Estimates, from a fitted model

# ML-estimated modulus of elasticity [GPa]; ML-estimated total thermal conductivity [W/(m K)]; ML-estimated melting point [K]; ML-estimated volume per atom [Å³ per atom]
terbium zirconium oxide (Tb2Zr2O7) | 231 1.95 2527 13.2
V2Ge0.15As0.85C | 267 19.5 2070 11.9
SSe4 | 24.8 1.33 470 27
Fe0.94Ni0.06 intermetallic | 189 59 1606 11.8
zirconium aluminum carbide (Zr3AlC) | 208 18.1 2212 18.0
Sm2Ge2O7 | 154 2.56 1765 13.2
Ca3Sc2O5Te | 121 2.93 2065 15.9
Y0.71Cu0.29 intermetallic | 48.7 1.33 1096 27
TmAsSe | 116 3.05 1857 21
Gd3Ru2 | 71 8.3 1312 23
Ca4Hf9Ge5C6 | 196 14.3 2276 17.3
manganese iron germanide (Mn0.71Fe0.29Ge0.6) | 160 5.5 1202 13.7
chromium cobalt boride (CrCoB) | 417 14.1 1874 9.2
In0.7Tm0.3PO4 | 124 3.32 1674 12.4
Nb2Sc intermetallic | 75 17.4 1893 19.8
V2SiO7 | 94 4.30 990 13.2
N0.8P0.2H3 | 15.6 2.24 270 9.2
molybdenum rhodium carbide (Mo3Rh2C) | 292 11.7 1856 13.1
Si2P2O | 79 11.2 1530 18.2
Ru0.5Mn0.5 intermetallic | 264 38.5 1870 13.4
Pr1.9Sm0.1SeO2 | 134 4.63 2182 19.5
Ti3Si0.87Ge0.13C2 | 333 36.2 2494 12.0
TiHf4CP4 | 250 14.4 2560 16.1
Ga6Sn5 intermetallic | 72 9.1 436 24
cubic molybdenum titanium carbide (Mo5TiC6) (Fm-3m, cubic) | 516 29.7 2750 10.3
TmPSe4 | 41.3 1.91 1172 26
TaAsO4 | 112 2.29 1287 13.2
Ru0.2Os0.8O2 | 281 28.3 1821 10.6
monoclinic Co(PdP)3 (P2_1, monoclinic) | 142 10.7 1250 14.2
Al2Si3Co3 | 242 48.2 1562 12.8
calcium zirconium titanium nitride (CaZr4TiN4) | 266 19.6 2519 14.2
zirconium tantalum carbide (Zr0.62Ta0.38C) | 480 32.0 3637 12.1